## Mg4SnW2O12 (P321)
ML-HSE06 results
optical dielectric constant: 3.89

## CdSc4Hf(AsO4)6 (P-1)
ML-HSE06 results
optical dielectric constant: 3.32

## calcium scandium niobium oxide (Ca2ScNbO6) (P-1)
ML-r2SCAN results
optical dielectric constant: 4.51

## lithium lead tantalum oxide (Li2PbTa2O7) (P-43m)
ML-HSE06 results
optical dielectric constant: 4.66

## CsK3Zr2H3F9 (R-3m)
ML-r²SCAN and HSE06 results
optical dielectric constant: 2.25

## NaUO2(BO3) (Pbcm)
ML-HSE06 results
optical dielectric constant: 3.07

## calcium praseodymium titanium oxide (CaPr2Ti3O10) (Cmcm)
ML-HSE06 results
optical dielectric constant: 4.67

## lanthanum aluminum molybdenum oxide (La2AlMoO6) (P21/c)
ML-HSE06 results
optical dielectric constant: 4.81